Surrogate-model predictions

surrogate r2SCAN+rVV10 gives rhombohedral MgTiO3(10-14) on orthorhombic RbO(001) a work of separation W_sep of 0.4 J m⁻².
surrogate r2SCAN+rVV10 predicts that Fe(110) bonded to Mg-terminated MgB2(0001) (aluminium diboride type) (remark: this method has passed no lab check, and failed one on pairs that react) has a work of separation W_sep of 3.1 J m⁻².
surrogate r2SCAN+rVV10 gives marcasite-type NiSb2(010) on C15 YPt2(100) a work of separation W_sep of 2.4 J m⁻².
surrogate r2SCAN+rVV10 predicts that I41md NbAs(001) on I4/mmm SrGa4(103) has a work of separation W_sep of 2.5 J m⁻².
surrogate r2SCAN+rVV10 predicts that Fd-3m LiGa(110) on C2/c Nb2O5(100) (remark: this method failed a lab check: work of separation) has a work of separation W_sep of 1.4 J m⁻².
surrogate r2SCAN+rVV10 predicts that Ag(111) bonded to Y2SiO5(−111) (X2 oxyorthosilicate type) (remark: this method failed a lab check: a work of adhesion's change between two substrates) has a work of separation W_sep of 0.8 J m⁻².
surrogate r2SCAN+rVV10 predicts that cubic Laves phase PrPt2(110) on cubic LaH2(110) has a work of separation W_sep of 2.3 J m⁻².
surrogate r2SCAN+rVV10 predicts that Pt(001) bonded to Mo2C(111) (ζ-Fe2N type) (remark: this method has passed no lab check, and failed one on pairs that react) has a work of separation W_sep of 4.5 J m⁻².